Rough figures, taken from calculations and perturbed at random.

For Si on In's site next to Zn on In's site in bixbyite In2O3 (Ia-3), the approximate DFT-HSE06 pairing energy (neutral defects, isolated defects minus complex) is 2.72 eV.
Note on a defect pair of the Al vacancy and a H interstitial in 2H-AlN (remark: v_Al can rearrange into a lower defect): pairing energy (neutral defects, isolated defects minus complex) with approximate DFT-HSE06 is about 5.20 eV.
Result for a defect pair of a Sn-on-Zn substitution and a H interstitial in wurtzite ZnO, approximate DFT-HSE06 level, pairing energy (neutral defects, isolated defects minus complex): about 0.57 eV.
Property: pairing energy (neutral defects, isolated defects minus complex); system: a defect pair of the Al vacancy and a H interstitial in rhombohedral AlLaO₃ (remark: the host may rearrange around v_Al–H_i(0)); approximate DFT-HSE06 value: about 6.49 eV.
Approximate DFT-HSE06 pairing energy (neutral defects, isolated defects minus complex) for a defect pair of a C-on-N substitution and a Cd-on-Ga substitution in hexagonal GaN: 0.4 eV.
For reference, the approximate DFT-HSE06 pairing energy (neutral defects, isolated defects minus complex) for a defect pair of a P-on-Si substitution and a H interstitial in quartz (SiO₂) (P3₂21, trigonal) is 4.40 eV.
[approximate DFT-HSE06] The pairing energy (neutral defects, isolated defects minus complex) for a defect pair of a Ca-on-Ga substitution and a Fe-on-Ga substitution in beta-Ga₂O₃ (C2/m, monoclinic) is about 1.08 eV.
Our approximate DFT-HSE06 estimate of the pairing energy (neutral defects, isolated defects minus complex) for a defect pair of a B-on-Si substitution and a H interstitial in HfSiO₄ (I4₁/amd, tetragonal) is about 5.54 eV.
The entry for a defect pair of an As-on-Si substitution and a P-on-Si substitution in alpha-quartz SiO₂ (P3₂21, trigonal) (remark: the host may rearrange around As_Si–P_Si(0)) records the approximate DFT-HSE06 pairing energy (neutral defects, isolated defects minus complex) as about 4.28 eV.
Approximate DFT-HSE06 puts the pairing energy (neutral defects, isolated defects minus complex) for F on O's site next to a vacancy of La in hexagonal La2O3 (P-3m1) (remark: the host may rearrange around F_O–v_La(0); F_O–v_La can rearrange into a lower defect; a level of F_O(0) may be missing; the host may rearrange around v_La(0)) at about 4.56 eV.
Next is a defect pair of an Al-on-Si substitution and the Si vacancy in 3C-SiC (F4̄3m, cubic) (remark: Al_Si–v_Si(0) can rearrange into a lower defect; Al_Si–v_Si can rearrange into a lower defect; Al_Si(0) may not be converged; v_Si can rearrange into a lower defect), where approximate DFT-HSE06 puts the pairing energy (neutral defects, isolated defects minus complex) at about -0.19 eV.
Going by approximate DFT-HSE06, the pairing energy (neutral defects, isolated defects minus complex) for a defect pair of a Ge-on-Ga substitution and a Ti-on-Ga substitution in beta-Ga₂O₃ (C2/m, monoclinic) should be 0.36 eV.
Note that the approximate DFT-HSE06 pairing energy (neutral defects, isolated defects minus complex) for a defect pair of an Al-on-Ti substitution and the Sr vacancy in tetragonal TiSrO₃ (I4/mcm, tetragonal) (remark: sensitive to the host's soft mode; the perfect host can distort, which the reference lacks; the host may rearrange around Al_Ti–v_Sr(0); the host may rearrange around v_Sr(0)) is 0.37 eV.
The approximate DFT-HSE06 number for the pairing energy (neutral defects, isolated defects minus complex) of a defect pair of a Cl-on-S substitution and the S vacancy in 2H-MoS₂ is about 0.69 eV.
The pairing energy (neutral defects, isolated defects minus complex) obtained with approximate DFT-HSE06 for a defect pair of a Ca-on-Hf substitution and a Ta-on-Hf substitution in baddeleyite-type HfO₂ (remark: the host may rearrange around Ca_Hf(0)) is about 3.5 eV.
